{"compound": "tetragonal LuCo2B2", "space_group": "I4/mmm", "method": "ML-r²SCAN", "R(550 nm) [%]": 50}
{"compound": "hexagonal MgSi2TcC2", "space_group": "P6_3/mmc", "method": "ML-r²SCAN", "R(550 nm) [%]": 39}
{"compound": "SrLa", "space_group": "Pnma", "method": "ML-r²SCAN", "R(550 nm) [%]": 62}
{"compound": "tetragonal Ta4NbW5", "space_group": "P4/mmm", "method": "ML-r²SCAN", "R(550 nm) [%]": 49}
{"compound": "Rh6Al2Sc", "space_group": "Fm-3m", "method": "ML-r²SCAN", "R(550 nm) [%]": 61}
{"compound": "SrCaPtGa", "space_group": "Pm", "method": "ML-r²SCAN", "R(550 nm) [%]": 52}
{"compound": "Sc4InGe3Pd6Pt2", "space_group": "I-4m2", "method": "ML-r²SCAN", "R(550 nm) [%]": 49}
{"compound": "monoclinic Na3La11Ga3Cu9Ni2Sb12", "space_group": "C2/m", "method": "ML-r²SCAN", "R(550 nm) [%]": 44}
{"compound": "BaAl5In3Ga8Rh6", "space_group": "C2/m", "method": "ML-r²SCAN", "R(550 nm) [%]": 51}
{"compound": "hexagonal Mg3Au", "space_group": "P6_3/mmc", "method": "ML-r²SCAN", "R(550 nm) [%]": 70}
{"compound": "monoclinic YN2", "space_group": "C2/m", "method": "ML-r²SCAN", "R(550 nm) [%]": 37}
{"compound": "rhombohedral Nb2Ir16Al", "space_group": "R3m", "method": "ML-r²SCAN", "R(550 nm) [%]": 64}
{"compound": "hexagonal Ba6RuSn2", "space_group": "P-62m", "method": "ML-r²SCAN", "R(550 nm) [%]": 46}
{"compound": "tetragonal Y2TiPt4Si3", "space_group": "P4mm", "method": "ML-r²SCAN", "R(550 nm) [%]": 47}
{"compound": "cubic GaFe5S8", "space_group": "F-43m", "method": "ML-r²SCAN", "R(550 nm) [%]": 35}
{"compound": "orthorhombic Y3RuO2", "space_group": "Immm", "method": "ML-r²SCAN", "R(550 nm) [%]": 43}
{"compound": "trigonal Zr2ZnPdPtAu", "space_group": "P-3m1", "method": "ML-r²SCAN", "R(550 nm) [%]": 49}
{"compound": "tetragonal Mg4Ag5Sn", "space_group": "P4/mmm", "method": "ML-r²SCAN", "R(550 nm) [%]": 77}
{"compound": "orthorhombic Ca10Ge15Pd6Rh4", "space_group": "Cmcm", "method": "ML-r²SCAN", "R(550 nm) [%]": 47}
{"compound": "orthorhombic Ni3Rh5", "space_group": "Cmmm", "method": "ML-r²SCAN", "R(550 nm) [%]": 76}
{"compound": "hexagonal Ba3Zr2In3Au3", "space_group": "P-62m", "method": "ML-r²SCAN", "R(550 nm) [%]": 49}
{"compound": "O3Ag4Ti4", "space_group": "Immm", "method": "ML-r²SCAN", "R(550 nm) [%]": 52}
{"compound": "LaIr2Zn2Ni", "space_group": "P4/mmm", "method": "ML-r²SCAN", "R(550 nm) [%]": 57}
{"compound": "Sr2PdPt", "space_group": "Amm2", "method": "ML-r²SCAN", "R(550 nm) [%]": 42}
{"compound": "monoclinic Hf2Rh3Li4", "space_group": "C2/m", "method": "ML-r²SCAN", "R(550 nm) [%]": 48}
{"compound": "tetragonal Ta4PdP", "space_group": "P4/mcc", "method": "ML-r²SCAN", "R(550 nm) [%]": 56}
{"compound": "tetragonal ZrRhZn5", "space_group": "P4/mmm", "method": "ML-r²SCAN", "R(550 nm) [%]": 47}
{"compound": "NaMn2Ru", "space_group": "F-43m", "method": "ML-r²SCAN", "R(550 nm) [%]": 54}
{"compound": "rhombohedral YGeS2", "space_group": "R-3m", "method": "ML-r2SCAN+rVV10", "R(550 nm) [%]": 28}
{"compound": "cubic CaYPtGe", "space_group": "F-43m", "method": "ML-r²SCAN", "R(550 nm) [%]": 46}
{"compound": "LaBeAl5", "space_group": "P4/mmm", "method": "ML-r²SCAN", "R(550 nm) [%]": 65}
{"compound": "tetragonal Ba2AgRe3Ge4", "space_group": "P-4m2", "method": "ML-r²SCAN", "R(550 nm) [%]": 45}